Estimates for ideal, clean interfaces

{"formula": "cubic BN(100) on top of cubic BeS(110)", "xc": "ML-predicted r2SCAN+rVV10", "work of separation per unit area [J/m^2]": 0.96}